1. CdSe [P63mc], Ce(Cd): ML-r2SCAN+rVV10 with HSE06 band edges (remark: further charges may be stable) charge-state transition level (+/0) referenced to the VBM 1.6 eV
2. Cu2MgSiTeSe3 [Cm], N(Si): ML-r2SCAN with HSE06 band edges (remark: further charges may be stable) charge-state transition level (+/0) referenced to the VBM 0.5 eV
3. TaON [P21/c], V(O): ML-r2SCAN with HSE06 band edges (remark: further charges may be stable) charge-state transition level (+/0) referenced to the VBM 2.6 eV
4. Pb3ZrTi2O9 [Pmm2], Nb(Zr): ML-r2SCAN with HSE06 band edges (remark: further charges may be stable) charge-state transition level (+/0) referenced to the VBM 2.9 eV
5. KAg(CN)2 [P-31c], Pa on K's site: ML-r2SCAN with HSE06 band edges (remark: further charges may be stable) charge-state transition level (+/0) referenced to the VBM 2.9 eV
6. ZnO [F-43m], Ge(Zn): ML-r2SCAN with HSE06 band edges (remark: further charges may be stable) charge-state transition level (+/0) referenced to the VBM 2.4 eV
7. Al2CS [P-4m2], Ta on Al's site: ML-HSE06 (remark: further charges may be stable) charge-state transition level (+/0) referenced to the VBM 1.1 eV
8. BaPt2P3 [P21/c], Ge(P): ML-HSE06 (remark: further charges may be stable) charge-state transition level (+/0) referenced to the VBM 0.1 eV